{"formula": "Rb₄HfAl₆Ni₂Ag₄Au₃", "sg": "P-4m2, tetragonal", "xc": "ML-r²SCAN", "reflectance (dip in reflectance) [%]": 45}
{"formula": "Sb₂Cl₉", "sg": "P-3m1, trigonal", "xc": "ML-r2SCAN+rVV10", "reflectance (dip in reflectance) [%]": 6}
{"formula": "Ti₆ScO₈", "sg": "Fm-3m, cubic", "xc": "ML-r²SCAN", "reflectance (dip in reflectance) [%]": 34}
{"formula": "BiPdF₆", "sg": "Fm-3m, cubic", "xc": "ML-r²SCAN", "reflectance (dip in reflectance) [%]": 3}
{"formula": "La₂SnGe₂", "sg": "Cmmm, orthorhombic", "xc": "ML-r²SCAN", "reflectance (dip in reflectance) [%]": 47}
{"formula": "PdAu2In4", "sg": "R-3m", "xc": "ML-r²SCAN", "reflectance (dip in reflectance) [%]": 66}
{"formula": "ZrV₂Cu", "sg": "P4mm, tetragonal", "xc": "ML-r²SCAN", "reflectance (dip in reflectance) [%]": 52}
{"formula": "Hf₆GeSe₃S₂", "sg": "C2/m, monoclinic", "xc": "ML-r²SCAN", "reflectance (dip in reflectance) [%]": 34}
{"formula": "Y2CuSb2P2Rh3", "sg": "Cmcm", "xc": "ML-r²SCAN", "reflectance (dip in reflectance) [%]": 42}
{"formula": "AlSn₂MgTe₄", "sg": "Pmm2, orthorhombic", "xc": "ML-r2SCAN+rVV10", "reflectance (dip in reflectance) [%]": 38}
{"formula": "Li₁₀Ac₃Zn₂Sb₇", "sg": "Cmcm, orthorhombic", "xc": "ML-r²SCAN", "reflectance (dip in reflectance) [%]": 37}
{"formula": "Mn2TaTe6", "sg": "C2/m", "xc": "ML-r2SCAN+rVV10", "reflectance (dip in reflectance) [%]": 35}